Estimates for ideal, clean interfaces

* Pnma Sb2Se3(100) with an Amm2 BaTiO3(100) overlayer: ML-predicted r2SCAN+rVV10 work of separation (WoS) 0.51 J/m2
* P63/mmc Ti3Al(0001) on Fm-3m SrF2(110): ML-predicted r2SCAN+rVV10 (remark: this method failed a lab check: work of separation) work of separation (WoS) 0.72 J/m2
* Pm-3m TbMg(110) on Fd-3m LaPt2(111): ML-predicted r2SCAN+rVV10 work of separation (WoS) 2.31 J/m2
* Al(111)/TiB(210): ML-predicted r2SCAN+rVV10 (remark: this method has passed no lab check, and failed one on pairs that react) interfacial cleavage energy 3.43 J/m2
* CoAl(110)/PbF2(111): ML-predicted r2SCAN+rVV10 (remark: this method failed a lab check: a work of adhesion's change between two substrates) interfacial cleavage energy 1.06 J/m2
* Pm-3m CoGa(111) on Pm-3m TmTl(111): ML-predicted r2SCAN+rVV10 work of separation (WoS) 3.12 J/m2
* P6/mmm YCu5(10-10) with an Im-3m V(100) overlayer: ML-predicted r2SCAN+rVV10 work of separation (WoS) 3.27 J/m2
* C2/m NbTe2(20-1) with a Cmcm Y3Ge4(001) overlayer: ML-predicted r2SCAN+rVV10 work of separation (WoS) 1.09 J/m2
* Fm-3m ZrO2(111) on Fm-3m Li2S(111): ML-predicted r2SCAN+rVV10 work of separation (WoS) 0.52 J/m2
* Pm-3m UO3(100) with a P63/mmc NbSe2(0001) overlayer: ML-predicted r2SCAN+rVV10 (remark: this method failed a lab check: work of separation) work of separation (WoS) 0.29 J/m2
* P-62m CaAgP(10-10) with a P-6m2 InSe(0001) overlayer: ML-predicted r2SCAN+rVV10 work of separation (WoS) 0.66 J/m2
* R-3m Ba2NF(10-14) with a Cmc21 Al4CO4(010) overlayer: ML-predicted r2SCAN+rVV10 work of separation (WoS) 0.49 J/m2
* I4/m Ta4N5(100) on P63mc CdS(10-10): ML-predicted r2SCAN+rVV10 (remark: this method failed a lab check: work of separation) work of separation (WoS) 1.72 J/m2
* Ce(001) on WO3(−101) (monoclinic tungsten trioxide structure): ML-predicted r2SCAN+rVV10 (remark: this method failed a lab check: a work of adhesion's change between two substrates) interfacial cleavage energy 2.13 J/m2
* I41/amd MoB(001) on Pnma YF3(010): ML-predicted r2SCAN+rVV10 (remark: this method failed a lab check: work of separation) work of separation (WoS) 0.41 J/m2
* Pnma Sb2S3(101) on R-3m NaYS2(10-14): ML-predicted r2SCAN+rVV10 work of separation (WoS) 0.51 J/m2
* R-3m CsICl2(11-20) with a P21/m ZrS3(001) overlayer: ML-predicted r2SCAN+rVV10 work of separation (WoS) 0.21 J/m2
* P312 SrGeTeO6(11-20) with a Pnma BaI2(001) overlayer: ML-predicted r2SCAN+rVV10 work of separation (WoS) 0.69 J/m2
* Fd-3m MgCu2(100) with an I41/amd Mo2N(101) overlayer: ML-predicted r2SCAN+rVV10 work of separation (WoS) 3.66 J/m2
* Fd-3m MgAl2O4(111) with a P21/c MoO2(10-1) overlayer: ML-predicted r2SCAN+rVV10 (remark: this method failed a lab check: work of separation) work of separation (WoS) 1.53 J/m2
* P42/nmc HfO2(100) with a Pm-3m AuZn(110) overlayer: ML-predicted r2SCAN+rVV10 (remark: this method failed a lab check: work of separation) work of separation (WoS) 1.16 J/m2
* P-4m2 HgCdTe2(100) [zincblende (110)] with a Pmmn Cu3Al(100) overlayer: ML-predicted r2SCAN+rVV10 (remark: this method failed a lab check: work of separation) work of separation (WoS) 1.13 J/m2
* R-3m Cs2O(0001) on Immm K2PtS2(011): ML-predicted r2SCAN+rVV10 work of separation (WoS) 0.23 J/m2
* Pm-3m ScRh3(100) with an I4/mmm TiAl3(001) overlayer: ML-predicted r2SCAN+rVV10 work of separation (WoS) 6.43 J/m2